Machine-learning estimates, not calculations

Within estimated HSE06, the (Br_N + Ga_Si) complex in β-silicon nitride (remark: shallow levels aren't counted) is found to have a transition level ε(+/-) measured from the VBM of 3.94 eV.

Within surrogate HSE06, the (Se_O + Liᵢ) complex in monoclinic hafnium oxide (remark: shallow levels aren't counted) is found to have a transition level ε(3+/+) measured from the VBM of 1.67 eV.

The (B_C + Fᵢ) complex in diamond (carbon) was studied in ML-predicted HSE06 (remark: shallow levels aren't counted), where its transition level ε(-/2-) measured from the VBM equals 1.68 eV.

Within ML-estimated HSE06, the (Y_Ga + Fᵢ) complex in gallium nitride (GaN) (remark: shallow levels aren't counted) is found to have a transition level ε(0/-) measured from the VBM of 0.63 eV.

The (Si_Al + Te_N) complex in aluminum nitride (AlN) was studied in ML-predicted HSE06 (remark: shallow levels aren't counted), where its transition level ε(2+/+) measured from the VBM equals 4.25 eV.

Within ML-HSE06, Br on Te's site next to interstitial Cd in zinc-blende CdTe (F-43m) (remark: shallow levels aren't counted) is found to have a transition level ε(+/0) measured from the VBM of 1.51 eV.

Within ML-estimated HSE06, the (Ca_Si + La_Zr) complex in zirconium silicate (ZrSiO₄) (#141) (remark: shallow levels aren't counted) is found to have a transition level ε(-/2-) measured from the VBM of 2.23 eV.

Within surrogate HSE06, the (Cl_C + Se_Si) complex in zinc-blende silicon carbide (remark: shallow levels aren't counted) is found to have a transition level ε(3+/2+) measured from the VBM of 1.02 eV.

The (Mg_Zr + V_Zr) complex in monoclinic zirconia was studied in ML-predicted HSE06 (remark: shallow levels aren't counted), where its transition level ε(4-/6-) measured from the VBM equals 2.62 eV.

O on F's site next to Ta on Ca's site in CaF2 (Fm-3m) was studied in estimated HSE06 (remark: shallow levels aren't counted), where its transition level ε(-/2-) measured from the VBM equals 8.94 eV.

Substitutional As on the O site paired with substitutional B on the Cu site in cuprite (Cu2O) was studied in ML-estimated HSE06 (remark: shallow levels aren't counted), where its transition level ε(0/-) measured from the VBM equals 1.85 eV.

Within estimated HSE06, C on Ce's site next to F on O's site in ceria (CeO2) (Fm-3m) (remark: shallow levels aren't counted) is found to have a transition level ε(3+/2+) measured from the VBM of 0.61 eV.